CuScO2 (R-3m), Mn on Cu's site, in the growth that favours it most by ML-r2SCAN with HSE06 band edges (remark: further charges may be stable) → defect formation energy with EF halfway between the VBM and CBM 2.11 eV
SiSeS (P21/c), interstitial Ga by an ML model of the study of a defect (r2SCAN+rVV10, against HSE06's band edges) (remark: further charges may be stable) → mid-gap defect formation energy in the most favourable chemical-potential limit 2.11 eV
Ga₂GeO₅ (R-3m), iridium-on-germanium substitution, in the growth that favours it most by ML-r2SCAN with HSE06 band edges (remark: further charges may be stable) → defect formation energy with EF halfway between the VBM and CBM 0.88 eV
O₃Y₂ (Pnma), magnesium-on-yttrium substitution, in the growth that favours it most by ML-r2SCAN with HSE06 band edges (remark: further charges may be stable) → defect formation energy with EF halfway between the VBM and CBM 0.87 eV
BaO₈V₂Zn₂ (P2₁/c), oxygen monovacancy, in the growth that favours it most by ML-r2SCAN with HSE06 band edges (remark: further charges may be stable) → defect formation energy with EF halfway between the VBM and CBM 0.84 eV
AsO₃Sb (P2₁/c), antimony monovacancy, in the growth that favours it most by ML-r2SCAN+rVV10 with HSE06 band edges (remark: further charges may be stable) → defect formation energy with EF halfway between the VBM and CBM 2.64 eV
Hf₂N₂O (P1), phosphorus at an interstitial site by an ML model of the study of a defect (r2SCAN, against HSE06's band edges) (remark: further charges may be stable) → mid-gap defect formation energy in the most favourable chemical-potential limit 3.57 eV
ordered Hf₀.₅Ti₀.₅O₂ (I4₁/a), nickel-on-hafnium substitution, in the growth that favours it most by ML-r2SCAN with HSE06 band edges (remark: further charges may be stable) → defect formation energy with EF halfway between the VBM and CBM 1.12 eV
N₄Zr₃ (Pnma), hydrogen at an interstitial site by an ML model of the study of a defect (r2SCAN, against HSE06's band edges) (remark: further charges may be stable) → mid-gap defect formation energy in the most favourable chemical-potential limit 0.66 eV
Ba₃Ca₂O₆Zn (P2₁), oxygen self-interstitial, in the growth that favours it most by ML-r2SCAN with HSE06 band edges (remark: further charges may be stable) → defect formation energy with EF halfway between the VBM and CBM 0.62 eV
Cu2ZnGeTe2Se2 (C2), F on Se's site, in the growth that favours it most by ML-r2SCAN+rVV10 with HSE06 band edges (remark: further charges may be stable) → defect formation energy with EF halfway between the VBM and CBM 1.62 eV
GaTaO4 (P2/c), interstitial H, in the growth that favours it most by ML-r2SCAN with HSE06 band edges (remark: further charges may be stable) → defect formation energy with EF halfway between the VBM and CBM 0.16 eV
GeC (P63mc), Al on Ge's site by an ML model of the study of a defect (r2SCAN, against HSE06's band edges) (remark: further charges may be stable) → mid-gap defect formation energy in the most favourable chemical-potential limit 0.24 eV
BaSr2MgSi2O8 (P-3), Mn on Si's site, in the growth that favours it most by ML-r2SCAN with HSE06 band edges (remark: further charges may be stable) → defect formation energy with EF halfway between the VBM and CBM 0.55 eV
Ga₃O₁₄Pb₃Si₂Ta (P321), hydrogen at an interstitial site, in the growth that favours it most by ML-r2SCAN with HSE06 band edges (remark: further charges may be stable) → defect formation energy with EF halfway between the VBM and CBM 0.65 eV
GeO₂ (P4₂/mnm), molybdenum-on-germanium substitution, in the growth that favours it most by ML-r2SCAN with HSE06 band edges (remark: further charges may be stable) → defect formation energy with EF halfway between the VBM and CBM 0.30 eV